Estimates, from a fitted model

ML-estimated high-frequency dielectric constant:
Ge3P2Se2S6: 5.9
Hg3Co2O5: 5.8
tetragonal PbBi2O4 (I4/mmm): 5.8
Sn4Y2N6C: 7.2
GaMg3KO5: 2.81
trigonal Ti0.4028Sn0.6042S2 (P-3m1): 9.7
Hf0.9Y0.1O1.9: 4.39
GaTlO2: 4.57